Estimated by a model fitted to DFT

| formula | method | remark | work of separation [J/m^2] |
|---|---|---|---|
| YB4(001)/Zr3GeO8(001) junction | ML-predicted r2SCAN+rVV10 | this method failed a lab check: work of separation | 3.42 |
| TiSi(001)/LaMg3(100) junction | ML-predicted r2SCAN+rVV10 | - | 1.98 |
| TaSe3(001)/Ni3Ge(110) junction | ML-predicted r2SCAN+rVV10 | - | 2.5 |
| YNi2(110)/rhombohedral GeTe(11-20) junction | ML-predicted r2SCAN+rVV10 | this method failed a lab check: work of separation | 2.49 |
| LaZn5(10-10)/Ti3AlC2(0001) junction | ML-predicted r2SCAN+rVV10 | - | 3.46 |
| YAg(110)/HgCdTe2(100) [zincblende (110)] junction | ML-predicted r2SCAN+rVV10 | this method failed a lab check: work of separation | 1.78 |
| Ti(10-10)/PdAs2(100) junction | ML-predicted r2SCAN+rVV10 | - | 3.64 |
| ZrSi(010)/SrNb4O6(001) junction | ML-predicted r2SCAN+rVV10 | - | 1.16 |
| Pnma GdAlO3(001) on F-43m ScNiSb(110) | ML-predicted r2SCAN+rVV10 | - | 1.18 |
| TiAl(001)/Cu6Sn5(110) junction | ML-predicted r2SCAN+rVV10 | - | 3.83 |
| Na(100)/PtGe2(110) junction | ML-predicted r2SCAN+rVV10 | - | 1.32 |
| Ti2GaN(0001)/Zr2Ni(110) junction | ML-predicted r2SCAN+rVV10 | - | 3.97 |